Estimates for ideal, clean interfaces

Compound; Functional; Remark; Work of separation [J/m²]
cubic SrTiO3(110) grown on rhombohedral RbYS2(0001); surrogate r2SCAN+rVV10; -; 0.27
bcc V(110) grown on spinel MgIn2S4(100); surrogate r2SCAN+rVV10; this method failed a lab check: work of separation; 2.52